LaAu2Al4Si (P4/nmm) / ML-r²SCAN / reflectivity at 633 nm: 48.2 %
Ba2Bi2O13Si4 (C2/c, monoclinic) / ML-r²SCAN / vib. free energy (1000 K): -215 meV atom⁻¹
strontium zirconium oxide (Sr3ZrO5) (C2/m, monoclinic) / ML-r²SCAN / estimated minimum vertical gap between the valence and conduction bands: 3.79 eV
CoGaAl2 intermetallic (C2/m, monoclinic) / ML-r²SCAN / reflectivity at 550 nm: 51.6 %